ML estimates for real and hypothetical materials (not first-principles results).

When the junction between InAs and InxGa1−xAs (x = 0.4375) (substrate: GaSb(001)) is calculated with ML-HSE06 + SOC (remark: this method failed a lab check), the electron barrier from the first layer into the second is 0.08 eV.
When the junction between InxAl1−xAs (x = 0.1875) and GaAs1−xPx (x = 0.75) (substrate: GaAs(001)) is calculated with ML-HSE06 + SOC (remark: this method failed a lab check), the electron barrier from the first layer into the second is -0.01 eV.
We ran ML-HSE06 + SOC on the junction between InxAl1−xP (x = 0.5625) and Al0.1875Ga0.8125As0.125P0.875 (substrate: InP(001)) (remark: this method failed a lab check) and found that its electron barrier from the first layer into the second is -0.28 eV.
We ran ML-HSE06 + SOC on the junction between Si0.75Ge0.15625Sn0.09375 and Si1−xGex (x = 0.625) (substrate: Si0.625Ge0.375(001)) (remark: this method failed a lab check) and found that its electron barrier from the first layer into the second is 0.20 eV.